Values estimated by a neural network for materials that may not exist:

When Zr5Al2C3 in P-31c is calculated with ML-DFT (r2SCAN), the interband contribution to ε_2 at 1.5 eV is 18.
When La₃Y₂In₃Se₂ (lanthanum yttrium indium selenide) in P4/nmm, tetragonal is calculated with ML-DFT (r2SCAN), the interband contribution to ε_2 at 1.5 eV is 18.